crystal, symmetry, system, functional, remark, result
Ac3 As7 Fe1 Ge1, P63, -, ML-DFT-r2SCAN, -, bulk modulus K 62 GPa
Hf2Ni on ZnSe(110), -, -, ML-r2SCAN with HSE06 band edges, this method failed a lab check, electron injection barrier 0.52 eV
I4/mmm RbAgO(100) on F-43m ZnS(100), -, -, ML-r2SCAN+rVV10 with HSE06 band edges, -, valence band offset of RbAgO with respect to ZnS 0.11 eV
Ba2 F1 N1, Fd-3m, "substitutional Si on the N site, growth conditions most conducive to defect formation", ML-r2SCAN with HSE06 band edges, further charges may be stable, formation energy (EF = Eg/2) 3.88 eV